Values estimated by a neural network (not simulated directly):

* BaGe₂Zn₂(105) surface (I4/mmm): ML-r²SCAN electron work function 3.3 eV